Estimates for ideal, clean interfaces

Formula, Functional, Remark, W_sep [J/m²]
Ta2Se(001) (P4/nmm) on a CaTiO3(010) (Pnma) substrate, ML-r2SCAN+rVV10, this method failed a lab check: work of separation, 0.4
Sc5Si3(10-10) (P6_3/mcm) on a WN(10-10) (P-6m2) substrate, ML-r2SCAN+rVV10, -, 3